## Ag₂SnSe₃(101) surface in Imm2
ML-r2SCAN meta-GGA results
surface energy γ: 0.3 J m-2

## ordered Sn₀.₂₅Ge₄.₇₅Zn₃(100) surface in I-43m
ML-r2SCAN meta-GGA results
IP: 4.7 eV

## Pd₃Sn contact to c-BN(001)
ML-r2SCAN meta-GGA results
interfacial energy: 4.9 J m-2

## Ta₄Si₃Rh in P4/mmm
ML-r2SCAN meta-GGA results
rigidity modulus: 89 GPa

## Ba₈Y₆ScZn₈Ga₂ in P4mm
ML-r2SCAN meta-GGA results
predicted bandgap: 0.0 eV

## MnCr6Ir2 in P-1
ML-r2SCAN meta-GGA results
predicted bandgap: 0.0 eV

## KHf₂V₃O₁₂(01-12) surface in R-3c
ML-r2SCAN meta-GGA results
surface energy γ: 0.7 J m-2

## a-Hf₀.₇B₀.₃O₁.₀₉N₀.₂₇/GaN interface
ML-r2SCAN with hybrid band edges results
remark: a learned potential made the glass; this method failed a lab check
electron injection barrier: 1.8 eV

## HfW₂ contact to InGaP₂(110)
ML-r2SCAN meta-GGA results
interfacial energy: 0.2 J m-2

## K₂CdSn₅Te₅Se₃ in I-4, neutral Vac_Te, Te-rich
ML-r2SCAN+rVV10 results
E_f: 1.6 eV

## BiHgO2Cl in C2/c, neutral O vacancy, O-rich
ML-r2SCAN+U results
E_f: 2.4 eV

## RuAu on amorphous HfO2
ML-r2SCAN meta-GGA results
remark: a learned potential made the glass; this method failed a lab check
effective work function of the metal on the dielectric: 4.8 eV

## Ti₁₀B₄Ir₁₂PdAu₃ in Pmma
ML-r2SCAN meta-GGA results
incompressibility: 243 GPa

## LaPdGa6 in P4/mmm, (111) surface
ML-r2SCAN meta-GGA results
work function: 4.1 eV

## non-crystalline Al₁₇.₄Ba₁₁Si₉.₆La₇.₈O₂₆.₆N₂₇.₆
ML-r2SCAN+rVV10 results
remark: a learned potential made the glass
Young's modulus E: 90 GPa

## CuAl₂ contact to AlAs(110)
ML-r2SCAN with HSE06 band edges results
remark: this method failed a lab check
electron barrier height: 0.9 eV

## SrMg₂N₂ in P-3m1
ML-r2SCAN meta-GGA results
ion-clamped dielectric constant (r²SCAN): 5.3

## Co₂RuCd₂ in I4/mmm, neutral Vac_Cd, Cd-rich
ML-r2SCAN meta-GGA results
E_f: 0.9 eV

## monoclinic fergusonite-type HoNbO₄
ML-r2SCANh results
remark: without LO-TO splitting
highest Γ-point phonon frequency: 816 1/cm

## Zr₅Tl₂Pd₆C₆ in R-3m
ML-DFT (PBEsol) results
rigidity modulus: 70 GPa

## amorphous Lu0.6Sn0.4O1.7 on GaN
ML-r2SCAN with hybrid band edges results
remark: a learned potential made the glass; this method failed a lab check
electron injection barrier: 0.0 eV

## HfP₂O₇ in P2₁/c
ML-r2SCAN meta-GGA results
effective mass of electrons: 1.6 m₀

## non-crystalline Zn-Ge-Hf-Sn-O (cation ratio Zn:Ge:Hf:Sn = 55:21:17:7)
ML-r2SCAN+rVV10 results
remark: a learned potential made the glass
formation energy relative to the pure elements: -2.1 eV/atom

## interface of GaAs₀.₈₁₂₅P₀.₁₈₇₅ with GaAs, strained to Ge (110)
ML-HSE06 + SOC results
remark: this method failed a lab check
E_v(GaAs₀.₈₁₂₅P₀.₁₈₇₅) - E_v(GaAs): -0.1 eV

## Fm-3m Cs2SnCl6(100) on Fm-3m ScN(100)
ML-r2SCAN+rVV10 with HSE06 band edges results
E_v(Cs₂SnCl₆) - E_v(ScN): -3.1 eV

## non-crystalline germanium-tellurium-sulfur (20 at.% Ge, 73 at.% Te and 7 at.% S)
ML-r2SCAN+rVV10 results
remark: a learned potential made the glass
Young's modulus E: 19 GPa

## Mn₂Sn in Pnma
ML-r2SCAN meta-GGA results
predicted bandgap: 0.0 eV

## Y₂WO₆ in P2₁2₁2₁, F_O
ML-HSE06 hybrid DFT results
remark: further charges may be stable
transition level ε(1+/0) measured from the VBM: 4.1 eV

## Ga(010)/WSe₂ monolayer contact
ML-r2SCAN+rVV10 results
work per unit area to rigidly separate the interface: 0.4 J m-2

## Ti₃Ge₇CoTcF₃₂ in Cm
ML-r2SCAN+U+rVV10 results
predicted bandgap: 1.7 eV

## UO(P₂O₇) in C2/m
ML-r2SCAN+rVV10 results
predicted bandgap: 2.2 eV

## Ti₃Nb₃Cu₂C₄ in P6₃/mmc, paired Cu-on-Ti and Ti-on-Cu antisites, charge: 0
ML-r2SCAN meta-GGA results
formation energy of a close antisite pair: 2.3 eV